Surrogate-model predictions for materials that may not exist (not calculations)

ML-r2SCAN run on V2W3O14 (space group P1) finished: estimated least direct gap slope with log volume = 0.08 eV
ML-r2SCAN run on YAgS2 (space group P-421m) finished: estimated least direct gap slope with log volume = 0.30 eV
ML-r2SCAN+rVV10 run on SrAl2S4 (strontium thioaluminate) (space group Fddd) finished: estimated least direct gap slope with log volume = 1.40 eV
ML-r2SCAN+U run on AgNi2F6 (space group P-1) finished: estimated least direct gap slope with log volume = 0.57 eV
ML-r2SCAN run on Ba2Li2OSF2 (space group P4mm) finished: estimated least direct gap slope with log volume = -0.49 eV
ML-r2SCAN run on Ca3TeO6 (calcium orthotellurate) (space group R-3) finished: estimated least direct gap slope with log volume = -6.94 eV
ML-r2SCAN+rVV10 run on C9H15NOS (space group P-1) finished: estimated least direct gap slope with log volume = 0.80 eV
ML-r2SCAN run on PrCd3P3 (space group P63/mmc) (remark: 4f levels left out) finished: estimated least direct gap slope with log volume = 0.34 eV
ML-r2SCAN run on Sr3Bi2TeO9 (space group P-3c1) finished: estimated least direct gap slope with log volume = -0.83 eV
ML-r2SCAN+U run on Rh2O2F3 (space group Cc) finished: estimated least direct gap slope with log volume = -0.43 eV
ML-r2SCAN run on InAl4P5 (space group Imm2) finished: estimated least direct gap slope with log volume = 1.91 eV
ML-r2SCAN+rVV10 run on C7H12Cl2O2 (space group P-1) finished: estimated least direct gap slope with log volume = 0.28 eV
ML-r2SCAN run on Tb2Sn2O7 (space group Fd-3m) (remark: 4f levels left out) finished: estimated least direct gap slope with log volume = -7.36 eV
ML-r2SCAN+U run on K2Te3O7 (space group P-1) finished: estimated least direct gap slope with log volume = 0.86 eV
ML-r2SCAN+rVV10 run on ordered Cd0.5Zn0.5Te0.5S0.5 (space group P3m1) finished: estimated least direct gap slope with log volume = -1.55 eV
ML-r2SCAN run on Y2Cu2O2SSe (space group P4mm) finished: estimated least direct gap slope with log volume = -5.02 eV
ML-r2SCAN+U run on CaSnMo2O6 (space group Pm) finished: estimated least direct gap slope with log volume = -2.42 eV
ML-r2SCAN+rVV10 run on CH6Al8S5 (space group P21/m) finished: estimated least direct gap slope with log volume = 1.94 eV
ML-r2SCAN+rVV10 run on ordered Ba3Sb1.5P0.5 (space group P21/c) finished: estimated least direct gap slope with log volume = -0.01 eV
ML-r2SCAN+U run on Ba3Ra2O2(PO4)4 (space group P-1) finished: estimated least direct gap slope with log volume = 0.05 eV
ML-r2SCAN+U run on Cu2CoNbO6 (space group P21/m) finished: estimated least direct gap slope with log volume = 0.46 eV
ML-r2SCAN run on CuGa(BO3)2 (space group P-1) finished: estimated least direct gap slope with log volume = -2.39 eV
ML-r2SCAN run on Mg2CdO3 (space group Cc) finished: estimated least direct gap slope with log volume = -2.75 eV
ML-r2SCAN run on Ag2Bi2O2SeS (space group P4mm) finished: estimated least direct gap slope with log volume = -3.80 eV
ML-r2SCAN+U run on Ga3Co2Ni4P3O15 (space group R32) finished: estimated least direct gap slope with log volume = -0.45 eV
ML-r2SCAN+rVV10 run on NaS (sodium disulfide) (space group I4/mcm) finished: estimated least direct gap slope with log volume = -0.79 eV
ML-r2SCAN run on Rb6Be4O(CO3)6 (space group R-3) finished: estimated least direct gap slope with log volume = -3.98 eV
ML-r2SCAN+U run on Sr2AlV12SbO21 (space group I4/m) finished: estimated least direct gap slope with log volume = 0.25 eV
ML-r2SCAN+U run on AlMoO3 (space group C2/c) finished: estimated least direct gap slope with log volume = -2.09 eV
ML-r2SCAN+rVV10 run on Sr4As2Se (space group I-42d) finished: estimated least direct gap slope with log volume = 0.31 eV
ML-r2SCAN+U run on BaCoRuO6 (space group P312) finished: estimated least direct gap slope with log volume = 0.20 eV